La₃CuGeS₇ [P6₃, no. 173], substitutional Mo on the La site | ML-r2SCAN with HSE06 band edges (remark: further charges may be stable) | trap level Et − Ev (+/0) 1.04 eV
FeGe₃Ru₃Rh₅(100) slab [I4/mmm, no. 139] | an ML model of the study of adsorption in HSE06 (starting from r2SCAN's structures) | energy of adsorption of CO from the Heyd–Scuseria–Ernzerhof (HSE06) functional -2.15 eV
SrMgPd₂O₆ [P-31m, no. 162] | ML-DFT-r2SCAN | shear modulus 47.0 GPa
Zr3NiRh2Al3 [P-62m] | ML-DFT-r2SCAN | incompressibility 156 GPa
V₃Pd on AlGaAs₂ (001) | ML-r2SCAN with HSE06 band edges (remark: this method failed a lab check) | φBn 0.94 eV
Zr₃Nb/Al₂O₃ gate stack | ML-DFT-r2SCAN (remark: a learned potential made the glass) | unrelaxed work of separation 3.69 J m⁻²
La₀.₇₂Y₀.₁₈Hf₀.₁O₁.₅₅ glass | ML-r2SCAN+rVV10 (remark: a learned potential made the glass) | energy of formation -3.72 eV per atom
GdScS3 [I422], (211) surface | an ML model of the study of adsorption in HSE06+D4 (starting from r2SCAN+rVV10's structures) | E_ads of CO (HSE06+D4) -0.79 eV
ML ZrS₂ contacted by Au (110) | ML-r2SCAN+rVV10 | unrelaxed work of separation W_sep 0.82 J m⁻²
Al [I4₁/amd, no. 141], dilute Ga impurity | ML-DFT-r2SCAN | heat of solution with respect to the pure elemental solute 0.22 eV
Sn2ZnGeTe4 [Pmn21] | ML-r2SCAN+rVV10 | shear modulus 16.5 GPa
ZnSiTeO₆(11-20) slab [P-31c, no. 163] | ML-r2SCAN+U | valence band maximum below the vacuum level 7.82 eV
SrGeTeO₆ [P312, no. 149], substitutional Li on the Sr site | ML-DFT-HSE06 (remark: further charges may be stable) | trap level Et − Ev (0/-) 1.00 eV
TiNbZn₄ [Pmmm, no. 47] | ML-DFT-r2SCAN | shear modulus 82 GPa
Sn₀.₈₄Si₀.₀₉Ga₀.₀₇O₁.₉₆₅ glass | ML-r2SCAN+rVV10 (remark: a learned potential made the glass) | Young modulus 120 GPa
TbDyTe₂ [R-3m, no. 166] | ML-DFT-r2SCAN | ωp 5.48 eV
Ba2Ir3PdSi4 [P-4m2] | ML-DFT-r2SCAN | heat of formation -0.73 eV per atom
Pd₅Ga₂(100) slab [Pnma, no. 62] | ML-DFT-r2SCAN | vacuum work function 4.53 eV
Fe (110) on molybdenum disilicide-type WSi₂ (110) | ML-r2SCAN+rVV10 (remark: this method failed a lab check) | interfacial work of separation 4.59 J m⁻²
In₀.₇₅Al₀.₀₆₂₅Ga₀.₁₈₇₅As/In₀.₇₅Al₀.₂₅As₀.₉₃₇₅Sb₀.₀₆₂₅ heterojunction, pseudomorphic on GaSb(001) | ML-HSE06 + SOC (remark: this method failed a lab check) | VBO (In₀.₇₅Al₀.₀₆₂₅Ga₀.₁₈₇₅As relative to In₀.₇₅Al₀.₂₅As₀.₉₃₇₅Sb₀.₀₆₂₅) 0.05 eV
K(SeO₃)F [P2₁/m, no. 11], O interstitial, at the allowed chemical potentials that minimize its formation energy | ML-r2SCAN with HSE06 band edges (remark: further charges may be stable) | formation energy with the Fermi level at midgap 2.26 eV
Sc6AgTe5 [C2/m] | ML-r2SCAN+rVV10 | shear modulus 35.3 GPa
β-AlInₓGa₁₋ₓO₃ (x = 0.25)/β-Al₁.₂₅In₀.₅Ga₀.₂₅O₃ heterojunction, pseudomorphic on β-Al₀.₇₅Ga₁.₂₅O₃(001) | an ML model of a dielectric-dependent hybrid + SOC (remark: this method failed a lab check) | VBO (β-AlIn₀.₂₅Ga₀.₇₅O₃ relative to β-Al₁.₂₅In₀.₅Ga₀.₂₅O₃) -0.09 eV
Ba7Mg9NiO17 [P1] | ML-r2SCAN+U (remark: without LO-TO splitting) | top zone-centre optical mode 678 1/cm
PbSnO₃/CaHfₓSn₁₋ₓO₃ (x = 0.25) heterojunction, pseudomorphic on BaSnO₃(001) | an ML model of a dielectric-dependent hybrid + SOC (remark: this method failed a lab check) | CBO (CaHf₀.₂₅Sn₀.₇₅O₃ relative to PbSnO₃) 0.98 eV
GdYHf2O7 [C2/m] | ML-r2SCAN+U | estimated bandgap 4.46 eV
Te₀.₇₃La₀.₂₇O₁.₈₆₅ glass | ML-DFT-r2SCAN (remark: a learned potential made the glass) | zero-frequency dielectric constant 18.5
tetragonal SnO₂ (100)/cubic CuI (110) stack | ML-r2SCAN+rVV10 with HSE06 band edges | VBO (SnO₂ relative to CuI) -2.83 eV
InₓAl₁₋ₓAs (x = 0.625)/InₓGa₁₋ₓAs (x = 0.9375) heterojunction, pseudomorphic on In₀.₆₂₅Al₀.₃₇₅As(001) | ML-HSE06 + SOC (remark: this method failed a lab check) | CBO (In₀.₉₃₇₅Ga₀.₀₆₂₅As relative to In₀.₆₂₅Al₀.₃₇₅As) -0.52 eV
Zn in Ag at 700 K | ML-DFT-r2SCAN | Gibbs free energy of grain boundary segregation -0.14 eV
Ti₂Cr₅Te₇Se₄ [P-1, no. 2] | ML-DFT-r2SCAN | ωp 0.96 eV
KTi2W2O4 [P-4m2] | ML-DFT-r2SCAN | heat of formation -2.13 eV per atom